Values estimated by a neural network (not simulated directly)

Calculations on Cr5Ag4 (#47) with ML-r2SCAN yield a states at the Fermi level of 0.306 per eV per atom. With ML-r²SCAN+rVV10, we obtain for Pnma Ca2SiO4(010) on P63/mmc InGaO3(0001) an interface dipole of -1.41 eV. With ML-r²SCAN+rVV10 with HSE06 band edges, we obtain for P21/c HfO2(111) on Pa-3 RuS2(100) a conduction offset (film less substrate) of 2.05 eV. Calculations on Cs2Ca2NpS6 (C2/m) with ML-r²SCAN+rVV10 yield an estimated least direct gap of 1.26 eV.